Estimates for ideal, clean interfaces

Calculations on the TiTc(111)/LiCl(100) interface with ML-estimated r2SCAN+rVV10 (remark: this method failed a lab check: work of separation) yield a work of separation (WoS) of 0.73 J m⁻².

Calculations on the Pd₄Se(110)/PaAs₂(001) interface with ML-estimated r2SCAN+rVV10 yield a work of separation (WoS) of 2.76 J m⁻².

Calculations on the DyH₂(110)/ScNbO₄(110) interface with ML-estimated r2SCAN+rVV10 (remark: this method failed a lab check: work of separation) yield a work of separation (WoS) of 2.16 J m⁻².

Calculations on the SrMg(100)/Ac(100) interface with ML-estimated r2SCAN+rVV10 yield a work of separation (WoS) of 1.72 J m⁻².

With ML-estimated r2SCAN+rVV10, we obtain for the LaCuO₃(011̄2)/Ba₃SnO(100) interface a work of separation (WoS) of 4.28 J m⁻².

Calculations on the La₄Ti₃O₁₂(101̄4)/CaGe₂O₅(101̄) interface with ML-estimated r2SCAN+rVV10 yield a work of separation (WoS) of 1.29 J m⁻².

With ML-estimated r2SCAN+rVV10, we obtain for the Ru₄Si₃(001)/RuAl₂(101) interface (remark: this method failed a lab check: work of separation) a work of separation (WoS) of 3.73 J m⁻².

Calculations on Ti(0001) bonded to Sc-terminated ScB₂(0001) with ML-estimated r2SCAN+rVV10 (remark: this method has passed no lab check, and failed one on pairs that react) yield an interfacial cleavage energy of 3.37 J m⁻².

With ML-estimated r2SCAN+rVV10, we obtain for the Ti(101̄0)/Rb₂PtS₂(001) interface (remark: this method failed a lab check: work of separation) a work of separation (WoS) of 0.56 J m⁻².

Calculations on the CuAu(110)/PtSb(101̄1) interface with ML-estimated r2SCAN+rVV10 yield a work of separation (WoS) of 2.24 J m⁻².

Calculations on Fm-3m LaSe(100) on P-421m BaS3(001) with ML-estimated r2SCAN+rVV10 (remark: this method failed a lab check: work of separation) yield a work of separation (WoS) of 1.75 J m⁻².

Calculations on the LuRh₂(110)/PtCoO₂(0001) interface with ML-estimated r2SCAN+rVV10 yield a work of separation (WoS) of 5.41 J m⁻².

With ML-estimated r2SCAN+rVV10, we obtain for the MgMoN₂(101̄2)/NaCl(100) interface a work of separation (WoS) of 0.37 J m⁻².

Calculations on the ScPt(111)/SrPd₅(112̄1) interface with ML-estimated r2SCAN+rVV10 yield a work of separation (WoS) of 3.07 J m⁻².

Calculations on P-3m1 Ag2F(01-11) on I-4 Ni3P(101) with ML-estimated r2SCAN+rVV10 yield a work of separation (WoS) of 1.89 J m⁻².

Calculations on the CoSi₂(111)/YNiBi(100) interface with ML-estimated r2SCAN+rVV10 (remark: this method failed a lab check: work of separation) yield a work of separation (WoS) of 2.4 J m⁻².

Calculations on the NbIr₃(110)/TaS₂(0001) interface with ML-estimated r2SCAN+rVV10 yield a work of separation (WoS) of 2.25 J m⁻².

With ML-estimated r2SCAN+rVV10, we obtain for the Ni₂Ge(100)/K₂SO₄(001) interface (remark: this method failed a lab check: work of separation) a work of separation (WoS) of 0.64 J m⁻².

With ML-estimated r2SCAN+rVV10, we obtain for the ScAlO₃(100)/La₂SiO₅(101̄) interface a work of separation (WoS) of 1.61 J m⁻².

With ML-estimated r2SCAN+rVV10, we obtain for the Ga₂Te₅(100)/KYS₂(0001) interface a work of separation (WoS) of 0.29 J m⁻².

Calculations on the Zr(0001)/Cu₂CdGeTe₄(103) interface with ML-estimated r2SCAN+rVV10 (remark: this method failed a lab check: work of separation) yield a work of separation (WoS) of 2.64 J m⁻².

With ML-estimated r2SCAN+rVV10, we obtain for the Ir₃Ge₇(110)/GaSb(110) interface (remark: this method failed a lab check: work of separation) a work of separation (WoS) of 1.59 J m⁻².

Calculations on the Tb(0001)/1T'-MoTe₂(001) interface with ML-estimated r2SCAN+rVV10 yield a work of separation (WoS) of 2.04 J m⁻².

With ML-estimated r2SCAN+rVV10, we obtain for the hexagonal Si₃N₄(101̄0)/La₂GeI₂(0001) interface a work of separation (WoS) of 0.28 J m⁻².